Machine-learning estimates for materials that may not exist (not first-principles results).

[ML-r2SCAN+rVV10] orthorhombic Ba2Cs3Ga3Sb7 (No. 47): bulk modulus = 23.2 GPa
[ML-r2SCAN meta-GGA] amorphous Al0.71Ca0.22B0.07O1.249N0.094 (remark: a learned potential made the glass): static dielectric constant = 9.1